Machine-learning estimates for possibly hypothetical materials (not calculations).

a tetragonal Dy2O2Te (103)/hexagonal WS2 (0001) stack was studied in ML-r2SCAN+rVV10 with HSE06 band edges (remark: 4f levels left out), where its valence band lineup (Dy2O2Te measured from WS2) equals 0.81 eV.
amorphous B0.71Si0.16Mg0.13O1.51 was studied in ML-r2SCAN (remark: a learned potential made the glass), where its DC dielectric constant equals 4.24.